Predictions of a model fitted to DFT for known or invented materials (not simulated directly):

crystal & method & remark & predicted Tauc gap energy ET [eV] \\
\hline
amorphous Cu43Al41Zn16 oxide & ML-r2SCAN with HSE06's shift & a learned potential made the glass; this method failed a lab check & 3.6 \\
non-crystalline Si0.68Ca0.2B0.12O0.925N0.543 & ML-r2SCAN with HSE06's shift & a learned potential made the glass; this method failed a lab check & 5.3 \\
non-crystalline 58GeO2·42TiO2 & ML-r2SCAN with HSE06's shift & a learned potential made the glass; this method failed a lab check & 4.6 \\
non-crystalline 63.5TiO2·30.7TeO2·5.8B2O3 & ML-r2SCAN with HSE06's shift & a learned potential made the glass; this method failed a lab check & 3.7 \\
amorphous In7As5Se88 & ML-r2SCAN with HSE06's shift & a learned potential made the glass; this method failed a lab check & 1.4 \\
non-crystalline 37Ta2O5·43.8SiO2·19.2ZrO2 & ML-r2SCAN with HSE06's shift & a learned potential made the glass; this method failed a lab check & 5.0 \\
non-crystalline Ga14Ge86 & ML-r2SCAN with HSE06's shift & a learned potential made the glass; this method failed a lab check & 0.5 \\
non-crystalline 44.9Al2O3·24.6Ta2O5·30.5ZrO2 & ML-r2SCAN with HSE06's shift & a learned potential made the glass; this method failed a lab check & 5.0 \\
non-crystalline 81Ta2O5·9.5Al2O3·9.5WO3 & ML-r2SCAN with HSE06's shift & a learned potential made the glass; this method failed a lab check & 4.5 \\
non-crystalline Ge44As48Se8 & ML-r2SCAN with HSE06's shift & a learned potential made the glass; this method failed a lab check & 0.5 \\
non-crystalline 67.5MgO·32.5Nb2O5 & ML-r2SCAN with HSE06's shift & a learned potential made the glass; this method failed a lab check & 4.4 \\
amorphous La57Zr43 oxynitride with 48% N & ML-r2SCAN with HSE06's shift & a learned potential made the glass; this method failed a lab check & 2.9 \\